Estimates from a network trained on simulations for possibly hypothetical materials (not calculations).

[ML-HSE06] 68.4SiO2·20.4Al2O3·11.2Y2O3 glass (remark: a learned potential made the glass): predicted gap with tail states = 5.8 eV
[ML-r2SCAN] Si0.59Ca0.41O1.216N0.249 glass (remark: a learned potential made the glass): predicted gap with tail states = 3.6 eV
[ML-HSE06] Sb24Se6S70 glass (remark: a learned potential made the glass): predicted gap without tail states = 1.9 eV
[ML-r2SCAN] 55Al2O3·23.3MgO·12.4SiO2·9.3TiO2 glass (remark: a learned potential made the glass): predicted gap with tail states = 3.3 eV